Predictions of a model fitted to DFT (not first-principles results):

## BiRb (P2₁/c), Pb_Bi
ML-r2SCAN+rVV10 with HSE06 band edges results
remark: further charges may be stable
(0/-) CTL above the VBM: 0.6 eV

## F-43m SiC(100) on Fm-3m MgO(100)
ML-r2SCAN+rVV10 with HSE06 band edges results
ΔE_v (SiC relative to MgO): 2.5 eV

## Ag₈Ba₈Co₅Ni₁₀ (F4̄3m), (110) facet
ML-r²SCAN results
surface energy σ: 0.7 J/m^2

## SiO₂/HfO₂ (amorphous, oxide dipole layer with Mo/Sn = 50/50)
ML-r²SCAN results
remark: a learned potential made the glass; this method failed a lab check; the HfO2 is largely crystalline
threshold voltage shift: -0.17 V

## As₂CdNa₄ (P222₁)
ML-r2SCAN and r2SCAN+rVV10 results
static dielectric constant ε_0: 14

## P63mc InN(11-20) on I41md TaP(001)
ML-r2SCAN+rVV10 results
remark: this method failed a lab check
ideal work of separation: 3.9 J/m^2

## Ca3SmMn3O3(AuO3)4 (Cm)
ML-r2SCAN+U results
hole effective mass: 4 m₀

## ZrFe4Ge6 (I-42m), (321) surface
ML-r²SCAN results
surface energy σ: 1.4 J/m^2

## Au₃La₂Zn (Fmmm), (010) facet
ML-r²SCAN results
surface energy σ: 1.0 J/m^2

## C₂TaU (Pnma)
ML-r²SCAN results
remark: without LO-TO splitting
highest optical phonon frequency at Γ: 748 cm⁻¹

## cubic CoSi₂(110)/tetragonal BaTiO₃(110) Schottky contact
ML-r2SCAN+rVV10 with HSE06 band edges results
remark: this method failed a lab check
n-type barrier height: 0.0 eV

## Rh in contact with InAlP₂(110)
ML-r²SCAN results
interfacial energy: -1.3 J/m^2

## Sb-Te-Se-Si glass (26 at.% Te, 25 at.% Se and 17 at.% Si, balance Sb)
ML-r2SCAN+D3 results
remark: a learned potential made the glass
predicted E_gap (excl. tail states): 1.3 eV

## Sc₅Zr₃ (Pmm2), (013) facet
ML-RPBE results
RPBE adsorption energy of CO: -3.4 eV

## BaBi₂O₄ (C2/m)
ML-GW (G0W0@HSE06) results
predicted E_gap: 4.6 eV

## rhombohedral MgTiO₃(0001)/rhombohedral NiCl₂(0001) interface, coincidence cell 2
ML-r2SCAN+rVV10 with HSE06 band edges results
ΔE_v (MgTiO₃ relative to NiCl₂): 1.7 eV

## GaLiS₆Si₂ (C2/c)
ML-r²SCAN results
m_e*: 0.7 m₀

## interface of In₀.₈₇₅Ga₀.₁₂₅As₀.₈₁₂₅P₀.₁₈₇₅ with InSb₀.₁₂₅As₀.₈₇₅, strained to GaSb (110)
ML-HSE06 with spin–orbit coupling results
remark: this method failed a lab check
ΔE_v (In₀.₈₇₅Ga₀.₁₂₅As₀.₈₁₂₅P₀.₁₈₇₅ relative to InAs₀.₈₇₅Sb₀.₁₂₅): -0.2 eV

## B₄Ga₃NiSi₆V₇ (Pnma)
ML-r²SCAN results
room-temperature resistivity: 47 uOhm cm

## CrCuO₄Ti (P6₃), oxygen vacancy diffusion, ion charge: -2, path: the easiest
ML-r2SCAN+U on a learned potential's paths results
migration energy: 0.8 eV

## Sr2Sb2O7 (Imma), Li on Sr's site
ML-r2SCAN with HSE06 band edges results
remark: further charges may be stable
(0/-) CTL above the VBM: 1.2 eV

## Cmcm Sr2Ta2O7(010) on I-42m Cu2ZnGeS4(110)
ML-r2SCAN+rVV10 with HSE06 band edges results
ΔE_v (Sr₂Ta₂O₇ relative to Cu₂ZnGeS₄): -2.0 eV

## non-crystalline Ni-Al-Si (39 at.% Al and 9 at.% Si, balance Ni)
ML-r²SCAN results
remark: a learned potential made the glass
mass per unit volume: 6.0 g/cc

## O₆Si₂Zr (C2/c), (111̄) facet, from the bulk band edges
ML-HSE results
ionization energy: 9.6 eV

## rhombohedral NiS(101̄1) on a rhombohedral B₆P(101̄1) substrate
ML-r2SCAN+rVV10 results
remark: this method failed a lab check
ideal work of separation: 2.6 J/m^2

## La2NiRh (P3m1)
ML-r²SCAN results
heat of formation: -0.5 eV/atom

## SiO₂/HfO₂ (amorphous, oxide dipole layer with Al/Sc = 75/25)
ML-r²SCAN results
remark: a learned potential made the glass; this method failed a lab check; the HfO2 is largely crystalline
threshold voltage shift: 0.07 V

## MgS₄SnSr (P2/m)
ML-r2SCAN+rVV10 results
heat of formation: -1.4 eV/atom

## Eu₃Ge₃INa₄O₁₂ (P4̄3n), evaluated at temperature T = 300 K
ML-r²SCAN results
lattice contribution to thermal conductivity in the isotopically pure limit: 1.4 W/(m·K)

## NaSSeTa (Pnma)
ML-r2SCAN+rVV10 results
κ_L (avg., isotopically pure, 300 K, r2SCAN-BTE): 8 W/(m·K)

## fluorite-type uranium dinitride, (111) facet
an ML model of the study of adsorption in HSE06 (starting from r2SCAN+rVV10's structures) results
E_ad of H using HSE06: -1.3 eV

## BiK₂Sn (Pbcm)
ML-r²SCAN results
predicted E_gap: 0.0 eV